Output of a DFT surrogate for possibly hypothetical materials (not simulated directly):

Crystal; Space group; Method; Remark; top zone-centre optical mode [cm-1]
Na3V4Zn4AgO16; #2; ML-r2SCAN+U; without LO-TO splitting; 928
ZrPtGe; #62; ML-DFT (r2SCAN); without LO-TO splitting; 256
RhAlO3; Pnma; ML-hybrid DFT (HSE06); without LO-TO splitting; 756
IrAs2; P2/c; ML-DFT (r2SCAN); without LO-TO splitting; 311
Mn3CuC; P-1; ML-DFT (r2SCAN); without LO-TO splitting; 662
BaCa2GaO4F; #140; ML-DFT (r2SCAN); without LO-TO splitting; 677
HgSb2S6; #15; ML-DFT (r2SCAN); without LO-TO splitting; 394
Ba(Se2)2; #2; ML-PBE0; without LO-TO splitting; 261
Al3O4Br; #63; ML-DFT (r2SCAN); without LO-TO splitting; 923
Cu2SiO3; #5; ML-r2SCAN+U; without LO-TO splitting; 1032
PdTa3P6; #2; ML-r2SCAN+U; without LO-TO splitting; 437
Tl3VSe4; #36; ML-r2SCAN+rVV10; without LO-TO splitting; 372